ML-r²SCAN + spin-orbit coupling predicts that C14H14IN3O3S [#2] has a r2SCAN gap with the coupling of 2.59 eV. ML-r²SCAN + spin-orbit coupling gives C5H11O [#102] a r2SCAN gap with the coupling of 6.21 eV. ML-r²SCAN + spin-orbit coupling gives Sr5Nb10Cd9Hg6O45 [P-3m1] a r2SCAN gap with the coupling of 1.97 eV. ML-r²SCAN + spin-orbit coupling gives Ba2Mn3F10 [P1] a r2SCAN gap with the coupling of 3.32 eV. ML-r²SCAN + spin-orbit coupling gives Hg2SeO2F2 [#13] a r2SCAN gap with the coupling of 3.27 eV. ML-r²SCAN + spin-orbit coupling gives CsMg2NH2 [#63] a r2SCAN gap with the coupling of 2.62 eV. ML-r²SCAN + spin-orbit coupling gives Rb2SrPuO6 [Fm-3m] a r2SCAN gap with the coupling of 0.47 eV. ML-r²SCAN + spin-orbit coupling predicts that Rb3KMg2Si2 [#6] has a r2SCAN gap with the coupling of 0.51 eV.